Task: estimate the ML-r²SCAN+rVV10 result for Ti2N(101) (anti-rutile type) with a K(110) overlayer (remark: this method failed a lab check).
Answer: W_sep 0.8 J/m²

Task: estimate the ML-r²SCAN+rVV10 result for Cu3Sn(100) (Pmmn) on a MoSe2(0001) (P6_3/mmc) substrate (remark: this method failed a lab check).
Answer: W_sep 0.5 J/m²